crystal & symmetry & theory & remark & estimated band gap [eV] \\
\hline
triclinic Pb₇Bi₄Te₁₃ (lead bismuth telluride) & P1̄ & ML-HSE06 & - & 0.99 \\
Tl2Zn(SeO4)2·6H2O & P21/c & ML-HSE06 & - & 5.44 \\
cubic Bi₃Sc₅O₁₂ (bismuth scandium oxide) & Ia3̄d & ML-HSE06 & - & 4.12 \\
triclinic B₃Ca₃N₅ & P1 & ML-HSE06 & - & 3.35 \\
trigonal Ca₃PtS₆Se₂ & P3̄m1 & ML-HSE06+D3 & - & 1.50 \\
orthorhombic ZrTa₂C₂ (zirconium tantalum carbide) & Pnma & ML-HSE06 & - & 0.00 \\
triclinic H₁₆P₁₈S₂₂ & P1 & ML-DD-RSH-CAM with r2SCAN's spin-orbit coupling & - & 3.89 \\
Ba3PoTe5Pb3 & Pmn21 & ML-HSEsol & - & 1.21 \\
rhombohedral ClLi₂MnO₄Sc₂ & R3̄m & ML-HSE06 & - & 2.24 \\
rhombohedral Ga₂MgS₂Se₂ & R3̄m & ML-HSE06 & - & 2.42 \\
orthorhombic Rb₂Al₂Sb₃ (rubidium aluminum antimonide) & Pbca & ML-HSE06 & - & 1.31 \\
Na3P11 & Pbcn & ML-HSE06 with spin-orbit coupling & - & 2.53 \\
monoclinic AgCa₃Mg₃S₇SeY & Pm & ML-DD-r2SCANH with spin-orbit coupling & - & 3.12 \\
CaNb2O6 & Pmn21 & ML-HSE06 & - & 4.23 \\
monoclinic Li₆₀O₆₀Sb₁₁V & C2/m & ML-HSE06 & - & 4.09 \\
orthorhombic TbMn₂Se₄ (terbium manganese selenide) & Cmcm & ML-HSE06 & 4f levels left out & 0.00 \\
triclinic Y₃ScTe₆ (yttrium scandium telluride) & P1̄ & ML-HSE06 & - & 1.28 \\
triclinic C₁₃H₁₀IN₃O₇ & P1̄ & ML-HSE06 & - & 2.96 \\
monoclinic GaW₂MoO₈ (gallium tungsten molybdenum oxide) & P2/c & ML-HSE06 & - & 1.37 \\
Sr3Ta3AlSeF25 & P21/c & ML-DD-RSH-CAM & - & 6.65 \\
triclinic BO₆SbTe & P1̄ & ML-DD-RSH-CAM with spin-orbit coupling & - & 5.66 \\
monoclinic lithium indium disulfide (LiInS₂) & P2₁/c & ML-HSE06 & - & 3.11 \\
orthorhombic C₆H₄CoN₄O₂ & P2₁2₁2₁ & ML-HSE06 & - & 3.72 \\
trigonal Rh₂ZrS₅ (rhodium zirconium sulfide) & P3̄m1 & ML-DD-RSH-CAM with spin-orbit coupling & - & 1.12 \\